Surrogate-model predictions

At the ML-estimated r2SCAN+rVV10 level, a monoclinic Pt$_5$Se$_4$(001)/CsCl-type LiTl(100) junction shows an ideal work of separation of 2.03 J/m2.
According to ML-estimated r2SCAN+rVV10, a bcc Cs(100)/antifluorite Na$_2$Te(111) junction (remark: this method failed a lab check: work of separation) has an ideal work of separation of 0.24 J/m2.
According to ML-estimated r2SCAN+rVV10, an orthorhombic MoP$_2$(010)/cubic CaSe(100) junction (remark: this method failed a lab check: work of separation) has an ideal work of separation of 0.4 J/m2.
According to ML-estimated r2SCAN+rVV10, an orthorhombic CaCl$_2$(010)/tetragonal Cu$_2$CdGeSe$_4$(001) junction has an ideal work of separation of 0.27 J/m2.